Estimates for ideal, clean interfaces

With ML-predicted r2SCAN+rVV10, we obtain for CaWO<sub>4</sub> (001) covered by AuZn (111) (remark: this method failed a lab check: work of separation) a work of separation of 0.72 J m⁻².